Ba2PtSn in Amm2 was studied in ML-DFT (r2SCAN), where its reflectivity (450 nm) equals 38.4 %. Within ML-DFT (r2SCAN), SrSn3S4 in Pm-3m is found to have an imaginary part of the interband dielectric function at 5 eV of 6.02. Within ML-DFT (r2SCAN), the (100) surface plane of Ca2VO4Cl in Pbcm is found to have an offset of occupied surface levels above the VB edge of 0.249 eV. KVWF6 in Imma was studied in ML-r²SCAN+U, where its cell volume per atom equals 16.6 Å³ per atom. Within ML-r²SCAN+U shifted to the HSE06 gap, Ba2YMoS6 in I4/mmm is found to have an ordinary index no at 589 nm (E ⊥ c) of 2.93. Within ML-DFT (r2SCAN), a neutral B vacancy in Al6B in P-3m1 (B-rich) is found to have a net moment change of 0.00 μ_B. Within ML-r²SCAN+rVV10 shifted to the HSE06 gap, Au2SnMoS6 in P1 is found to have a predicted absorption onset relative to the band gap of 0.215 eV. Within ML-DFT (r2SCAN), Ta3HgGe in P4/mbm is found to have a bulk resistivity × electron mean free path of 19.7 ×10⁻¹⁶ Ω m². YIn2N3 in P3 was studied in ML-r²SCAN+rVV10, where its predicted smallest direct gap equals 0.89 eV. La3NiIn in C2/m was studied in ML-DFT (r2SCAN), where its E_coh equals 4.14 eV/atom. Ni2V5O15 in P2/c was studied in ML-r²SCAN+U, where its lattice vibrational free energy at 1000 K equals -187 meV/atom. Within ML-DFT (r2SCAN), CaSm2Bi2O7 in I4/mmm is found to have an electron Fröhlich parameter αe of 2.32. Within ML-hybrid DFT (HSE06), Zn2SeS in Pna21 is found to have a reflectance in the transparent region below the gap of 0.164. TmTi3AlGa4Cu in Imm2 was studied in ML-DFT (r2SCAN), where its ρ × λ (best axis) equals 20.0 ×10⁻¹⁶ Ω m². Within ML-r²SCAN shifted to the HSE06 gap, Ba5Sr5Cu2Te8S8 in P21 is found to have an ideal solar cell efficiency for a 0.5 μm thick absorber with direct absorption only of 19.8 %. Within ML-DFT (r2SCAN), Nd5CSe4 in C2/m is found to have a reflectivity (450 nm) of 21.1 %. V2Pb2C2O9 in Cm was studied in ML-hybrid DFT (HSE06), where its Δn equals 0.131. Cu2MgIr4Ni in P4/mmm was studied in ML-DFT (r2SCAN), where its luminous transmittance T_lum for a 10 nm thin film equals 18.1 %. Within ML-r²SCANh, C2PoO6 in Pnma is found to have a predicted smallest direct gap of 4.27 eV. KRb2Rh3F12 in P1 was studied in ML-r²SCAN+U and HSE06, where its total infrared absorption intensity equals 3883 km/mol. Ta2Os7C in P-6m2 was studied in ML-DFT (r2SCAN), where its magnitude of the spin polarization at the Fermi level equals 2.0 %. Within ML-hybrid DFT (HSE06), Sr2ScOsS3O3 in R3 is found to have an αel of 27.0 Å³ per formula unit. YTi2Rh3 in P4/mmm was studied in ML-DFT (r2SCAN), where its spin-orbit-corrected cohesive energy E_coh equals 5.70 eV/atom. Al(NH3)(NH2)Br2 in P21/c was studied in ML-r²SCAN and r²SCAN+rVV10, where its optical index n equals 1.69.